ZrPt(AsO4)2 (space group C2/m)
functional: ML-r2SCAN+U
bulk modulus: 55 GPa

BaMo2SeO9 (space group P21)
functional: ML-GW (G0W0@HSE06)
estimated band gap Eg: 5.46 eV

BaSrTeO5 (space group Pnma), La on Ba's site
functional: ML-DFT-HSE06
remark: further charges may be stable
(0/+) donor level above the valence band: 3.67 eV

P63/m LaBr3(10-10) on a F-43m ZnTe(110) substrate, fit 2
functional: ML-r2SCAN+rVV10
remark: this method failed a lab check
work of interfacial separation: 0.16 J m-2